Estimates, from a fitted model

Each compound, then its ML-estimated forbidden gap [eV]
Cd₀.₂Ca₀.₈Br₂: 5.46
P₂S₁₀Sn₅: 2.19
Li₀.₄Na₀.₆GeAs: 0.98
Li₃Ga₀.₉₆Sn₀.₀₄As₂: 1.41
Al4InSbSe6.75S2.25: 2.25
CdCl₅HgTl: 3.70
Ga₁.₈Sb₀.₂S₀.₃: 0.89
Eu₃O₇Sb: 3.42
germanium monoxide: 1.97
CdIn8Se13: 1.61
Cr₄HMg₆Ni₃O₂₀: 1.75
Ho₃La₃O₁₅Pr₃Sc: 5.02
Ga1.9In0.1SiPbS6: 2.72
In0.85Al0.15N: 1.46
Rh₂Se₃: 0.53
GeLuO₃: 4.92